These calculated values have been blurred a little, so none is exact.

Note on the interface of GaAs on Ge(001): valence band offset ΔEv (positive if lower in Ge) with approximate r²SCAN is -0.8 eV.
Approximate r²SCAN with HSE06 band edges Schottky barrier to the valence band for RuB2 on AlGaAs2(001) (remark: this method failed its lab check): about 0.79 eV.
Evaluating the valence band offset ΔEv (positive if lower in Mg2SiO4) for Pnnm RuP2(101) on Pnma Mg2SiO4(101) with approximate r²SCAN+rVV10 with HSE06 band edges gives 2.54 eV.
The approximate HSE06 with spin–orbit coupling functional places the valence band offset ΔEv (positive if lower in Si0.28125Ge0.71875) for Ge0.25Si0.75/Ge0.71875Si0.28125, pseudomorphic on Si0.75Ge0.25(001) at -0.50 eV.
When monolayer SnSe on Ni(111) (remark: the sheet didn't stay whole; this method failed a lab check: a barrier's change between two contacts, against spectra) is treated with approximate r²SCAN+rVV10 with HSE06 band edges, the Schottky barrier to the valence band is about 1.3 eV.
With the approximate r²SCAN functional, the lowest site segregation energy ΔE_seg for Hg-doped Ag at 650 K works out to about 0.2 eV.
In this work, the segregation energy per point defect for the C-decorated Σ11(332) boundary in Mo (interstitial position 1) at the approximate LDA (Quantum ESPRESSO, on a learned potential's structure) level is about -2.52 eV.
The pair binding energy (> 0 is attractive) for (S_C–H_i)⁻ from S_C⁰ + H_i⁻ for S on C's site next to interstitial H in C (Fd-3m), according to approximate HSE, is 1.49 eV.
The approximate r²SCAN functional places the segregation energy from bulk In0.25Ga0.75As for Al incorporated on Ga or In sites at the In0.25Ga0.75As/GaAs(001) heterojunction interface (1.56×10¹⁴ atoms/cm²) at about 0.00 eV.
Using approximate r²SCAN+rVV10 with HSE06 band edges, we find that the valence band offset ΔEv (positive if lower in phosphorene) for a phosphorene/SnSe2 heterobilayer (remark: unreliable, as it has next to no gap; this method failed a lab check: barrier for holes) is about -0.59 eV.
Checked the approximate r²SCAN pair binding energy (> 0 is attractive) for (Nb_Zr–Vac_Zr)⁰ from Nb_Zr⁺ + Vac_Zr⁻ for a Nb–vacancy defect pair (Nb_Zr–Vac_Zr) in monoclinic ZrO2 (P21/c) (remark: the host may rearrange around Nb_Zr–v_Zr(0); the host may rearrange around v_Zr(-1); v_Zr can rearrange into a lower defect) and got about 0.49 eV.
For C2/m Sc2Si2O7(010) on Fm-3m PbS(111), the conduction band offset ΔEc (positive if lower in PbS) expected from approximate r²SCAN+rVV10 with HSE06 band edges is about 2.38 eV.
According to approximate HSE06 with spin–orbit coupling, the ΔE_seg (bulk reference) for As in a void of the film (site 2, with 2 Ti, 2 Ge and 3 Si as neighbours) at a contact of amorphous Ti0.50(Si,Ge)0.50 on Si0.5Ge0.5, sample 5 equals -0.86 eV.
